crystal	symmetry	method	remark	result
PdIn₄	P4/mmm	ML-r2SCAN meta-GGA	-	estimated band gap 0.00 eV
Cu(001) on InTaO4(−111) (wolframite structure)	-	ML-r²SCAN+rVV10	this method failed a lab check	work of separation (WoS) 1.26 J/m^2
K₃Sr₂UTe₂Se₄	P2₁/m	ML-r²SCAN+rVV10	-	formation energy per atom -1.66 eV atom⁻¹
(112)-oriented Er₃FeGe₃ surface	Cmcm	ML-r2SCAN meta-GGA	-	work function φ 3.66 eV